These calculated values have been blurred a little, so none is exact

- ferroelectric orthorhombic HfO2, Mg on Hf's site next to Si on Hf's site: approximate HSE06 (remark: some electrons of Mg_Hf–Si_Hf(-4) may be the host's own; Mg_Hf–Si_Hf(-4) may not be converged) complex binding energy with E_F at the conduction band's bottom -0.1 eV